Within ML-r2SCAN, tetragonal V₄CaO₉(001) surface (P4/n, No. 85) is found to have an ionization potential (IP) of 3.67 eV.

monoclinic WGaN₃(010) surface (Cc, No. 9) was studied in ML-r2SCAN, where its ionization potential (IP) equals 5.71 eV.

The (001) surface of Ni4Sc3Cr2V3O16 (P2) was studied in ML-r2SCAN, where its ionization potential (IP) equals 3.97 eV.

tetragonal Co₅MgO₈(001) surface (I4̄m2, No. 119) was studied in ML-r2SCAN, where its ionization potential (IP) equals 4.81 eV.

triclinic C₈H₂₁NO₄S(001) surface (P1̄, No. 2) was studied in ML-r2SCAN, where its ionization potential (IP) equals 5.64 eV.

trigonal Pb₂AtBr₃(101̄2) surface (P3m1, No. 156) was studied in ML-r²SCAN+rVV10, where its ionization potential (IP) equals 6.25 eV.

Within ML-r²SCAN+rVV10, monoclinic AcTlGeS₄(100) surface (P2₁/m, No. 11) is found to have an ionization potential (IP) of 5.68 eV.

Within ML-r2SCAN, the (0001) surface of BaZn2As2 (P-3m1) is found to have an ionization potential (IP) of 4.71 eV.

rhombohedral SrB₂O₄(101̄4) surface (R3̄c, No. 167) was studied in ML-r²SCAN+rVV10, where its ionization potential (IP) equals 6.13 eV.

monoclinic ScPdLa₂O₆(010) surface (C2/m, No. 12) was studied in ML-r2SCAN, where its ionization potential (IP) equals 4.77 eV.

Within ML-r2SCAN, orthorhombic Mn₃Ba₆O₁₀(201) surface (Pbcn, No. 60) is found to have an ionization potential (IP) of 2.40 eV.

Within ML-r²SCAN+rVV10, tetragonal Zn₅K₁₆Te₈(201) surface (P4/mmm, No. 123) is found to have an ionization potential (IP) of 2.67 eV.

tetragonal PdCuCs₂Cl₆(100) surface (I4/mmm, No. 139) was studied in ML-r²SCAN+rVV10, where its ionization potential (IP) equals 6.31 eV.

Within ML-r²SCAN+rVV10, tetragonal ReRbS₄(001) surface (I4₁/a, No. 88) is found to have an ionization potential (IP) of 6.17 eV.

Within ML-r²SCAN+rVV10, monoclinic AlCuNd₂O₆(110) surface (P2₁/c, No. 14) (remark: 4f levels left out) is found to have an ionization potential (IP) of 5.90 eV.

Within ML-r2SCAN, the (110) surface of In2GeS (I-42d) is found to have an ionization potential (IP) of 5.04 eV.

Within ML-r²SCAN+rVV10, triclinic TiPbI₆(203) surface (P1̄, No. 2) is found to have an ionization potential (IP) of 6.36 eV.

Within ML-r2SCAN, monoclinic TiAl₂CdN₄(010) surface (Pc, No. 7) is found to have an ionization potential (IP) of 5.03 eV.

orthorhombic AlGaCuO₄(110) surface (Imma, No. 74) was studied in ML-r2SCAN, where its ionization potential (IP) equals 5.62 eV.

tetragonal NaO₃(001) surface (P4̄m2, No. 115) was studied in ML-r2SCAN, where its ionization potential (IP) equals 5.24 eV.

Within ML-r²SCAN+rVV10, orthorhombic VSnSrTl₅S₈(001) surface (P2₁2₁2, No. 18) is found to have an ionization potential (IP) of 5.64 eV.

Within ML-r2SCAN, the (101) surface of Ca4PCl5 (C2/m) is found to have an ionization potential (IP) of 4.44 eV.

orthorhombic Ca₉As₂S₆(100) surface (Pnma, No. 62) was studied in ML-r²SCAN+rVV10, where its ionization potential (IP) equals 3.44 eV.

tetragonal Sc₂Ba₃O₅Cl₂(101) surface (I4/mmm, No. 139) was studied in ML-r²SCAN+rVV10, where its ionization potential (IP) equals 4.82 eV.